orthorhombic BaHg2O3 (Immm) / ML-r2SCAN, quasi-harmonic to first order / average linear CTE at 300 K (r2SCAN): 15.9 ×10⁻⁶ K⁻¹
Sc5CoNi4 (P4/mmm) / ML-r2SCAN, quasi-harmonic to first order / average linear CTE at 300 K (r2SCAN): 11.7 ×10⁻⁶ K⁻¹
hexagonal Hf6Ga2BN3 (P6_3mc) / ML-DFT (r2SCAN) / mean linear CTE at 300 K: 7.2 ×10⁻⁶ K⁻¹
HfGeO4 (Pnma) / ML-DFT (r2SCAN) / mean linear CTE at 300 K: 2.9 ×10⁻⁶ K⁻¹
monoclinic Cs2PbPuSe4 (P2/m) / ML-DFT (r2SCAN) / mean linear CTE at 300 K: 20.4 ×10⁻⁶ K⁻¹
tetragonal LaNiGaN (P4/nmm) / ML-r2SCAN, quasi-harmonic to first order / average linear CTE at 300 K (r2SCAN): 10.9 ×10⁻⁶ K⁻¹
orthorhombic Ta9GaNi12IrW6 (Amm2) / ML-DFT (r2SCAN) / mean linear CTE at 300 K: 6.9 ×10⁻⁶ K⁻¹
monoclinic Ba4Sr2Pd (C2/m) / ML-DFT (r2SCAN) / mean linear CTE at 300 K: 18.7 ×10⁻⁶ K⁻¹